Estimates, from a fitted model

Columns: ML-estimated polycrystalline shear modulus [GPa]; ML-estimated melting point [K]; ML-estimated thermal conductivity k [W/m·K]; ML-estimated Debye temperature [kelvin]
Ti0.99Hf0.01B1.97: 264 3470 111 1191
LaNi0.95Cr0.05O3: 66 1899 4.84 431
NaSb2S: 12.2 756 1.14 191
cubic Tl0.94Ga0.06 [Im-3m]: 6.4 516 26.8 83.0
Fe0.98Ni0.02: 78 1715 73 459
cubic Eu0.5Pr0.5O0.96 [Fm-3m]: 58 2329 4.09 330
Rb2V4O11: 25.6 1045 1.73 334
Al0.8Co6.32W0.704In0.176: 85 1447 15.9 412
Rb3As3H5N: 8.0 587 0.93 179
Ca3YBa2O7: 57 2223 1.88 418
cubic YbPt13 [Fm-3c]: 70 1986 32.3 234
rhodium(III) bromide: 13.4 730 1.96 164
Mg2Al0.004Ga0.006Si0.49Ge0.5: 46.7 1324 3.75 515
Ba0.42Ni4Sb5.15Sn6.85: 43.6 1000 21.1 269
GdNi3Pb2O7: 57 1529 2.91 325
Y2Ge2Se7: 19.3 1222 1.27 220